Machine-learning estimates, not calculations

At the ML-predicted HSE06 level, a F_i interstitial beside Hf at a Zr site in HfZrO4 (Pc) (an ordered alloy) (remark: shallow levels aren't counted) shows a 0/-1 transition level relative to the CBM (downward) of 4.41 eV.
At the ML-HSE06 level, a complex of a Fe_Hf substitution and a N interstitial in monoclinic HfO2 (remark: shallow levels aren't counted) shows a 0/-1 level below the conduction band minimum of 2.95 eV.